Estimates for ideal, clean interfaces

According to ML-r2SCAN+rVV10, Cmcm CrB(010) on Fm-3m RbCl(100) (remark: this method failed a lab check: work of separation) has a work of separation per unit area of 0.27 J/m^2.
At the ML-r2SCAN+rVV10 level, Si$_{3}$N$_{4}$(10−10) (β-silicon nitride structure) covered by Ce(111) (remark: this method failed its lab check) shows an interface separation energy of 2.5 J/m^2.
At the ML-r2SCAN+rVV10 level, Nb$_{2}$C(01−12) (anti-CdI2 structure) covered by La(001) (remark: this method has passed no lab check, and failed one on pairs that react) shows an interface separation energy of 2.73 J/m^2.
According to ML-r2SCAN+rVV10, Fm-3m Au(111) on Fd-3m Mg2GeO4(110) (remark: this method failed a lab check: work of separation) has a work of separation per unit area of 0.88 J/m^2.
According to ML-r2SCAN+rVV10, Ta-terminated TaN(0001) (tungsten carbide structure) covered by Ir(111) (remark: this method has passed no lab check, and failed one on pairs that react) has an interface separation energy of 6.52 J/m^2.
At the ML-r2SCAN+rVV10 level, Ge(100) on top of InI(111) shows a work of separation per unit area of 0.58 J/m^2.
According to ML-r2SCAN+rVV10, NbRh$_{3}$(111) on top of RuTe$_{2}$(100) (remark: this method failed a lab check: work of separation) has a work of separation per unit area of 2.33 J/m^2.
According to ML-r2SCAN+rVV10, Cr(110) on top of ZrRu(110) has a work of separation per unit area of 4.19 J/m^2.